Formula  Space group  Functional  Absorption coefficient at 589 nm from direct transitions [per μm]
BaPdUS₃ (barium palladium uranium sulfide)  Cmcm  ML-r²SCAN shifted to the HSE06 gap  14
NaHSeO₃  P-1  ML-r²SCAN shifted to the HSE06 gap  0
BaAgLaS₃ (barium silver lanthanum sulfide)  P-1  ML-r²SCAN shifted to the HSE06 gap  0
Li₂HgSBr₂  Cmc2₁  ML-r²SCAN+rVV10 shifted to the HSE06 gap  0
CsSn(PO₄)₂  P-3  ML-r²SCAN shifted to the HSE06 gap  3
LiBi₃Se₅ (lithium bismuth selenide)  C2/m  ML-r²SCAN shifted to the HSE06 gap with spin–orbit coupling  45
Ca10AlTi8NbSi10O50  P-1  ML-r²SCAN shifted to the HSE06 gap  0
SrCuScTe₂S  Cmcm  ML-r²SCAN shifted to the HSE06 gap  5
CaZrSiO5  C2/c  ML-r²SCAN shifted to the HSE06 gap  0
lithium tartrate  C2  ML-r²SCAN+rVV10 shifted to the HSE06 gap  0
HgTeS3  P31  ML-r²SCAN+rVV10 shifted to the HSE06 gap  0
CsLiBr₂ (cesium lithium bromide)  P4/nmm  ML-r²SCAN+rVV10 shifted to the HSE06 gap  0
cadmium chlorapatite (Cd₅(PO₄)₃Cl)  -  ML-r²SCAN shifted to the HSE06 gap  0
TaNbNiO₆ (tantalum niobium nickel oxide)  P2₁  ML-r²SCAN+U shifted to the HSE06 gap  0
Gd₃DyAl₆TeO₁₈  C2  ML-r²SCAN shifted to the HSE06 gap  0
Mg₃Ga₂B₄Se₁₂  P4/nmm  ML-r²SCAN+rVV10 shifted to the HSE06 gap  0